Machine-learning estimates, not calculations

compound, space group, case, method, result
zinc-blende ZnS, -, interstitially diffusing Ga in charge state +1, surrogate HSE06, migration barrier 0.96 eV
SnO2, P42/mnm, "interstitial Te diffusion, rutile, charge +6", ML-HSE06, migration barrier 1.96 eV
wurtzite GaN, -, +2 state of Se_N bound to a nearest-neighbour N vacancy, ML-estimated r2SCAN, migration barrier 4.26 eV
tetragonal ZrO2, -, 0 state of Ar in interstitial configuration, ML-r2SCAN, migration barrier 1.2 eV
MoS2, P63/mmc, "calcium migration by the interstitial mechanism, bulk 2H, charge +2", estimated r2SCAN, energy barrier for diffusion (excluding formation) 1.37 eV
Sc2O3, -, "Co atom at an interstitial site [+3], bixbyite", estimated r2SCAN, migration barrier 1.96 eV
Si3N4, -, "S(N) diffusing via V(N) in charge state 0, β-phase", estimated HSE06, long-range migration barrier 5.34 eV
ZnTe, F-43m, "interstitial Co diffusion, zinc-blende, charge 0", ML-predicted r2SCAN, migration energy 0.25 eV
Al2O3, R-3c, "Cr atom at an interstitial site, q = 0, corundum", surrogate r2SCAN, long-range migration barrier 3.1 eV
β-Ga2O3, -, interstitial Re atom in the +3 charge state, ML-predicted r2SCAN, migration barrier 1.3 eV
rutile GeO2, -, "interstitial Co atoms, q = +3", surrogate r2SCAN, migration barrier 1.48 eV
wurtzite ZnO, -, "La_Zn bound to a nearest-neighbour Zn vacancy, q = -1", ML-r2SCAN, migration energy 1.57 eV